Estimated by a model fitted to DFT

Calculations on vanadium diffusing interstitially in garnet Y<sub>3</sub>Al<sub>5</sub>O<sub>12</sub> (3+ charge state) with estimated DFT (r2SCAN) yield a migration barrier of 1.14 eV.